Predictions of a model fitted to DFT for real and hypothetical materials (not simulated directly)

With ML-DFT-r2SCAN, we obtain for melt-quenched amorphous silicon lanthanum aluminum oxide (La/(Si+La+Al) = 0.41, Al/(Si+La+Al) = 0.11) (remark: a learned potential made the glass) an energy of formation (E_form) of -3.32 eV/atom.
Calculations on CaAl2Sb2 (Pnma) with ML-r2SCAN+rVV10 yield a formation energy from the elements of -0.48 eV/atom.
With ML-DFT-HSE06, we obtain for a carbon atom occupying an arsenic lattice site (CAs) in AgGa3As2Se2 (P-4m2) (remark: further charges may be stable) an acceptor ionization energy (0/1−) of 0.05 eV.
With ML-r2SCANh, we obtain for Ca2AlVO6 (P2_1/c) a static k value of 46.3.